Machine-learning estimates, not calculations

Task: estimate the ML-predicted r²SCAN+rVV10 result for RuO2(110) on Ba2ZrO4(110) (remark: this method failed a lab check: work of separation).
Answer: work of interfacial separation 1.38 J/m^2

Task: estimate the ML-predicted r²SCAN+rVV10 result for Bi2Ir2O7(110) on GaSb(110) (remark: this method failed a lab check: work of separation).
Answer: work of interfacial separation 1.09 J/m^2

Task: estimate the ML-predicted r²SCAN+rVV10 result for Mg2Si(110) on YTaO4(001).
Answer: work of interfacial separation 1.1 J/m^2

Task: estimate the ML-predicted r²SCAN+rVV10 result for PtSn(10-10) on Co2FeAl(110).
Answer: work of interfacial separation 2.8 J/m^2

Task: estimate the ML-predicted r²SCAN+rVV10 result for Mo2GaC(0001) on MnS(100) (remark: this method failed a lab check: work of separation).
Answer: work of interfacial separation 2.3 J/m^2

Task: estimate the ML-predicted r²SCAN+rVV10 result for CoSn2(110) on RuAl2(001) (remark: this method failed a lab check: work of separation).
Answer: work of interfacial separation 2.35 J/m^2

Q: What does ML-predicted r²SCAN+rVV10 give for Mo(110) on Lu2SiO5(20-1) (remark: this method failed a lab check: work of separation)?
A: The work of interfacial separation is 1.77 J/m^2.

Q: What does ML-predicted r²SCAN+rVV10 give for Im-3m Na(100) on Fm-3m HfC(100)?
A: The work of interfacial separation is 0.85 J/m^2.

Task: estimate the ML-predicted r²SCAN+rVV10 result for MnIr(110) on ScPt(111).
Answer: work of interfacial separation 3.72 J/m^2

Q: What does ML-predicted r²SCAN+rVV10 give for NbSe2(0001) on KYS2(10-14) (remark: this method failed a lab check: work of separation)?
A: The work of interfacial separation is 0.41 J/m^2.

Task: estimate the ML-predicted r²SCAN+rVV10 result for GaF3(01-12) on SrO(100).
Answer: work of interfacial separation 0.54 J/m^2

Q: What does ML-predicted r²SCAN+rVV10 give for I41md NbP(001) on Fm-3m PtSn2(111)?
A: The work of interfacial separation is 2.73 J/m^2.

Task: estimate the ML-predicted r²SCAN+rVV10 result for LaGaO3(110) on HfS2(0001).
Answer: work of interfacial separation 0.36 J/m^2

Q: What does ML-predicted r²SCAN+rVV10 give for HfW2(100) on MgAs4(100) (remark: this method failed a lab check: work of separation)?
A: The work of interfacial separation is 3.71 J/m^2.

Q: What does ML-predicted r²SCAN+rVV10 give for GeS(100) on InAs(110)?
A: The work of interfacial separation is 0.34 J/m^2.

Task: estimate the ML-predicted r²SCAN+rVV10 result for AlAs(100) on SrHfO3(010).
Answer: work of interfacial separation 1.87 J/m^2

Task: estimate the ML-predicted r²SCAN+rVV10 result for LaCuO3(01-12) on t-ZrO2(100) (remark: this method failed a lab check: work of separation).
Answer: work of interfacial separation 1.65 J/m^2

Q: What does ML-predicted r²SCAN+rVV10 give for Ti3O(10-10) on Cd(10-10)?
A: The work of interfacial separation is 2.53 J/m^2.

Q: What does ML-predicted r²SCAN+rVV10 give for Fd-3m Si(111) on F-43m BAs(111)A?
A: The work of interfacial separation is 2.49 J/m^2.

Q: What does ML-predicted r²SCAN+rVV10 give for ZrW2(110) on Y2BiO2(001)?
A: The work of interfacial separation is 3.03 J/m^2.

Task: estimate the ML-predicted r²SCAN+rVV10 result for Pa-3 RuS2(100) on P63/mmc WS2(0001).
Answer: work of interfacial separation 0.38 J/m^2

Task: estimate the ML-predicted r²SCAN+rVV10 result for HoHg(100) on NiGe(001).
Answer: work of interfacial separation 3.18 J/m^2

Task: estimate the ML-predicted r²SCAN+rVV10 result for R-3 SbI3(10-11) on Fd-3m La2Sn2O7(100).
Answer: work of interfacial separation 0.64 J/m^2

Task: estimate the ML-predicted r²SCAN+rVV10 result for SrTl(111) on LaPd3(111).
Answer: work of interfacial separation 2.27 J/m^2

Task: estimate the ML-predicted r²SCAN+rVV10 result for LaMg3(111) on Ca2Sn(100) (remark: this method failed a lab check: work of separation).
Answer: work of interfacial separation 1.57 J/m^2

Q: What does ML-predicted r²SCAN+rVV10 give for Fm-3m NdTe(100) on Fd-3m LaRh2(111)?
A: The work of interfacial separation is 1.87 J/m^2.

Task: estimate the ML-predicted r²SCAN+rVV10 result for Bi(01-12) on TiAl3(112).
Answer: work of interfacial separation 1.52 J/m^2

Task: estimate the ML-predicted r²SCAN+rVV10 result for Ga(100) on Ti(10-10).
Answer: work of interfacial separation 3.2 J/m^2

Q: What does ML-predicted r²SCAN+rVV10 give for K(110) on WSi2(101) (molybdenum disilicide structure) (remark: this method has passed no lab check, and failed one on pairs that react)?
A: The work of separation (WoS) is 1.29 J/m^2.

Q: What does ML-predicted r²SCAN+rVV10 give for AgInSe2(110) on Ba3SiO5(001)?
A: The work of interfacial separation is 0.79 J/m^2.

Q: What does ML-predicted r²SCAN+rVV10 give for BaMgF4(010) on KF(100)?
A: The work of interfacial separation is 0.35 J/m^2.

Q: What does ML-predicted r²SCAN+rVV10 give for Zr(0001) in contact with Ca-terminated CaZrO3(010) (remark: this method failed a lab check: a work of adhesion's change between two substrates)?
A: The work of separation (WoS) is 1.68 J/m^2.